Estimated by a model fitted to DFT

{"compound": "Si-I", "system": "substitutional Sc on the Si sublattice paired with substitutional Zn on the Si sublattice", "method": "ML-estimated HSE06", "fixed-charge binding energy for Sc_Si(0) + Zn_Si(0) → Sc_Si–Zn_Si(0) [eV]": 1.68}